# Approximate values from a learned model for possibly hypothetical materials

Crystal	Symmetry	Case	Theory	Specific surface energy [J/m²]
rhombohedral K2BaW2O8	R-3m	(10-17)-oriented surface	ML-r²SCAN+rVV10	0.47
orthorhombic CdTcO3	Pnma	(1 2 1)-oriented surface	ML-DFT-r2SCAN	1.41
monoclinic BaSrSbH	P2_1/c	(1 1 0)-oriented surface	ML-r²SCAN+rVV10	0.66
Ni2BeSi	Amm2	(001) surface	ML-DFT-r2SCAN	1.95
Li4Cu3Ni3Te2O16	Cm	(101) surface	ML-DFT-r2SCAN	0.96
As3S5	P-3m1	(01-13) surface	ML-DFT-PBEsol	0.14
tetragonal RbBe4As2P	P4/mmm	(1 0 3)-oriented surface	ML-DFT-r2SCAN	0.43
monoclinic La3ZrN4	C2/m	(1 0 1)-oriented surface	ML-DFT-r2SCAN	0.81